# Machine-learning estimates for real and hypothetical materials (not calculations)

[ML-DFT (r2SCAN)] Ni2Fe5Mg46Y6Nd6 (#166): plasma frequency = 2.0 eV
[ML-DFT (r2SCAN)] largely disordered YSc in contact with amorphous HfO2, interfacial oxygen 4.5 nm⁻² (remark: a learned potential made the glass): unrelaxed work of separation = 4.2 J/m²
[ML-r2SCAN with HSE06 band edges] Ge (111) contacted by YIn3 (remark: this method failed a lab check): electron barrier = 0.4 eV
[ML-DFT (r2SCAN)] yttrium oxyselenide (Y2O2Se) (#139): shear modulus = 43 GPa
[ML-DFT (r2SCAN)] Sn2Ni2YSm (#1): formation energy = -0.7 eV/atom
[ML-r2SCAN with HSE06's shift] amorphous Mg18Sb8Te50S24 (remark: a learned potential made the glass; this method failed a lab check): predicted Tauc gap = 0.9 eV
[ML-DFT (r2SCAN)] Zn3Cr4Ga2C3 (#15): predicted band gap = 0.0 eV
[ML-DFT (r2SCAN)] ScMgHfZr3 (P21/m): plasma frequency = 2.3 eV